## trigonal WMo$_2$Se$_6$(02$\bar{2}$1) slab (P3m1, trigonal), from the bulk band edges
ML-r²SCAN+rVV10 results
E$_{vac}$ − E$_{VBM}$: 5.16 eV

## CaAl2SiO3N2 (P212121), (010) surface, from the bulk band edges
ML-r²SCAN results
E$_{vac}$ − E$_{VBM}$: 5.90 eV

## NaAsS (P21/c), (010) surface, from the bulk band edges
ML-HSE results
E$_{vac}$ − E$_{VBM}$: 4.89 eV

## trigonal MgZn$_4$Se$_5$(11$\bar{2}$0) slab (P3m1, trigonal), from the bulk band edges
ML-r²SCAN results
E$_{vac}$ − E$_{VBM}$: 5.92 eV

## cubic NiO$_2$ (nickel(IV) oxide) (Pa$\bar{3}$, cubic), (100) face, from the bulk band edges
ML-r²SCAN results
E$_{vac}$ − E$_{VBM}$: 6.41 eV

## triclinic Y$_{36}$W$_5$TeO$_{72}$(01$\bar{1}$) slab (P$\bar{1}$, triclinic), from the bulk band edges
ML-HSE results
E$_{vac}$ − E$_{VBM}$: 7.01 eV

## SrPa2S6 (R3), (01-12) surface, from the bulk band edges
ML-r²SCAN results
E$_{vac}$ − E$_{VBM}$: 6.13 eV

## RbK₃Ag₂As₂ (Pm), (111̄) slab, from the bulk band edges
ML-r²SCAN+rVV10 results
E$_{vac}$ − E$_{VBM}$: 2.62 eV

## monoclinic Li$_4$SO$_5$(110) slab (C2/c, monoclinic), from the bulk band edges
ML-HSE results
E$_{vac}$ − E$_{VBM}$: 6.71 eV

## triclinic K$_4$Al$_3$Pd$_2$RhO$_{12}$(010) slab (P$\bar{1}$, triclinic), from the bulk band edges
ML-HSE results
E$_{vac}$ − E$_{VBM}$: 3.54 eV

## monoclinic LaSnF$_5$(11$\bar{1}$) slab (C2/c, monoclinic), from the bulk band edges
ML-HSE results
E$_{vac}$ − E$_{VBM}$: 6.95 eV

## monoclinic manganese metagermanate(10$\bar{1}$) slab, from the bulk band edges
ML-r²SCAN+U results
E$_{vac}$ − E$_{VBM}$: 6.08 eV

## InP4 (P-1), (010) surface, from the bulk band edges
ML-HSE results
E$_{vac}$ − E$_{VBM}$: 4.86 eV

## triclinic LiAlBSF$_{13}$(111) slab (P$\bar{1}$, triclinic), from the bulk band edges
ML-r²SCAN results
E$_{vac}$ − E$_{VBM}$: 10.48 eV

## orthorhombic BNbIr$_2$Sb$_2$(010) slab (Pmn2$_1$, orthorhombic), from the bulk band edges
ML-r²SCAN results
E$_{vac}$ − E$_{VBM}$: 4.64 eV

## triclinic C$_4$H$_{10}$N$_3$O$_5$P(110) slab (P$\bar{1}$, triclinic), from the bulk band edges
ML-r²SCAN results
E$_{vac}$ − E$_{VBM}$: 6.61 eV